Predictions of a model fitted to DFT (not calculations)

We ran ML-r²SCAN on a neutral Sc vacancy in ScTi2Ga5 (space group No. 139) (Sc-rich regime) and found that its formation enthalpy is 2.41 eV.

We ran ML-r2SCAN+rVV10 on melt-quenched amorphous Ga32.3Si2.8Sn2.4Zn2O60.6 (remark: a learned potential made the glass) and found that its mass per unit volume is 5.13 g/cm3.